Rough figures, taken from calculations and perturbed at random

B on Al's site next to Si on Al's site in wurtzite AlN (P63mc) was studied in approximate HSE06, where its association energy ((B(Al)-Si(Al))′ from B(Al)× + Si(Al)′, positive = bound) equals 0.67 eV.
Within approximate HSE06, a defect pair of aluminum substituting for hafnium and tantalum substituting for hafnium in baddeleyite-type HfO₂ is found to have an association energy ((Al(Hf)-Ta(Hf))× from Al(Hf)′ + Ta(Hf)•, positive = bound) of 0.27 eV.
Within approximate HSE06, a defect pair of boron substituting for carbon and boron substituting for silicon in β-SiC is found to have an association energy (n-type limit, E_F = E_c, positive = bound) of -0.33 eV.
A defect pair of hafnium substituting for aluminum and silicon substituting for aluminum in theta-Al₂O₃ was studied in approximate HSE06, where its association energy ((Hf(Al)-Si(Al))′ from Hf(Al)′ + Si(Al)×, positive = bound) equals 1.51 eV.
Ge on Ga's site next to interstitial N in wurtzite GaN (P63mc) was studied in approximate HSE06, where its association energy ((Ge(Ga)-Nᵢ)•• from Ge(Ga)• + Nᵢ•, positive = bound) equals -0.94 eV.